Rough figures, taken from calculations and perturbed at random

zinc-blende indium monophosphide (No. 216), phosphorus vacancy next to a cadmium-for-indium substitution
functional: approximate hybrid DFT (HSE06)
(2+/0) transition level above the valence band: 1.39 eV

quartz (silicon(IV) oxide) (No. 154), tin-for-silicon substitution next to a tin-for-silicon substitution
functional: approximate hybrid DFT (HSE06)
association energy ((Sn_Si–Sn_Si)^{1-} formed from Sn_Si^{1-} + Sn_Si^{0}, > 0 is attractive): 0.7 eV

hexagonal gallium mononitride, scandium-for-gallium substitution next to a lithium-for-gallium substitution
functional: approximate hybrid DFT (HSE06)
association energy (n-type limit, EF = Ec, > 0 is attractive): -0.02 eV

HfZrO4 (hafnium zirconate) (No. 7), strontium-for-hafnium substitution next to an aluminum-for-zirconium substitution, chemically ordered alloy
functional: approximate hybrid DFT (HSE06)
remark: the host may rearrange around Al_Zr–Sr_Hf(-1)
(1−/3−) transition level above the valence band: 1.99 eV

periclase (magnesium monoxide), magnesium divacancy
functional: approximate hybrid DFT (HSE06)
remark: v_Mg–v_Mg(-4) may not be converged
association energy ((V_Mg–V_Mg)^{4-} formed from V_Mg^{2-} + V_Mg^{2-}, > 0 is attractive): -1.95 eV

α-aluminum(III) oxide, titanium-for-aluminum substitution next to a calcium-for-aluminum substitution
functional: approximate hybrid DFT (HSE06)
association energy ((Ca_Al–Ti_Al)^{0} formed from Ca_Al^{1-} + Ti_Al^{1+}, > 0 is attractive): 0.41 eV

HfO2 (hafnium(IV) oxide) (No. 29), interstitial carbon (C_i) diffusion, polar orthorhombic, -2 charge state
functional: approximate DFT (r2SCAN)
E_mig along [0 0 1]: 1.19 eV

cubic scandium sesquioxide, interstitial hydrogen atom next to a fluorine-for-oxygen substitution
functional: approximate hybrid DFT (HSE06)
association energy ((F_O–H_i)^{1-} formed from F_O^{0} + H_i^{1-}, > 0 is attractive): 0.36 eV

β-gallium sesquioxide (No. 12), sulfur-for-oxygen substitution next to an aluminum-for-gallium substitution
functional: approximate hybrid DFT (HSE06)
remark: Al_Ga–S_O(+6) can rearrange into a lower defect; Al_Ga–S_O(+6) may not be converged; the host may rearrange around Al_Ga–S_O(+6); S_O(+4) may not be converged; the host may rearrange around S_O(+4)
association energy (Fermi level at the host's own trapped hole's level, > 0 is attractive): 0.66 eV

4H-SiC (P63mc), B on C's site next to vanadium (V, which isn't a vacancy) on Si's site
functional: approximate hybrid DFT (HSE06)
association energy ((B_C–vanadium_Si)^{1-} formed from B_C^{1-} + vanadium_Si^{0}, > 0 is attractive): -0.18 eV

bixbyite diindium trioxide (No. 206), germanium-for-indium substitution next to an aluminum-for-indium substitution
functional: approximate hybrid DFT (HSE06)
association energy (EF = Ev + Eg/2, > 0 is attractive): -0.1 eV

β-Si3N4 (P63/m), Hf on Si's site next to a vacancy of N
functional: approximate hybrid DFT (HSE06)
association energy ((Hf_Si–V_N)^{3-} formed from Hf_Si^{1-} + V_N^{2-}, > 0 is attractive): 1.89 eV

CaF2 (calcium difluoride) (No. 225), interstitial platinum (Pt_i) diffusion, fluorite-type, neutral
functional: approximate DFT (r2SCAN)
3D migration energy barrier Em: 1.58 eV

m-zirconium(IV) oxide, calcium-for-zirconium substitution next to a calcium-for-zirconium substitution
functional: approximate hybrid DFT (HSE06)
remark: the host may rearrange around Ca_Zr–Ca_Zr(0); the host may rearrange around Ca_Zr–Ca_Zr(-1)
(0/1−) acceptor level above the valence band: 0.69 eV

InGaZnO4 (P2/m), Al on Zn's site next to interstitial H, an ordered alloy
functional: approximate hybrid DFT (HSE06)
association energy (neutral defects, > 0 is attractive): -0.13 eV

Si2N2O (disilicon dinitride oxide) (No. 36), interstitial hydrogen atom next to a fluorine-for-oxygen substitution
functional: approximate hybrid DFT (HSE06)
remark: the host may rearrange around F_O–H_i(0); the host may rearrange around F_O(0)
association energy (neutral defects, > 0 is attractive): 3.95 eV